Surrogate-model predictions

| formula | symmetry | case | method | result |
|---|---|---|---|---|
| β-Ga2O3 | C2/m | single Br atom replacing O and the Be_Ga substitutional defect side by side | ML-estimated HSE06 | binding energy of the complex formed via Be_Ga(0) + Br_O(+1) → Be_Ga–Br_O(+1) 0.86 eV |
| 4H-SiC | - | Cl substituting for C and a single Sr atom replacing C side by side | surrogate HSE06 | energy gain upon Cl_C(+3) + Sr_C(0) → Cl_C–Sr_C(+3) 1.03 eV |